Estimates, from a fitted model

ML-estimated energy of formation [eV/atom]
Ti3N2: -1.59
Sr3Zn2O8: -2.00
MgIn₄Te₂Se₅: -0.71
LaLiH₄O₄: -1.96
CuRu: 0.17
GeTeS (P4/nmm, No. 129): -0.26
BiS₀.₄₁Se₀.₅₉I: -0.38
NiN₂: 0.24
V₂O: -1.47
Zr₀.₀₈Nb₀.₉₂N₀.₉₉₆: -1.25
LiTcO4: -1.70
Te₀.₉₆Se₀.₀₄: -0.02
K4Tl2Si8S19: -1.02
EuBr₃ (P6₃/m, No. 176): -2.04
RbBrCl₂: -1.22
YClSe: -2.35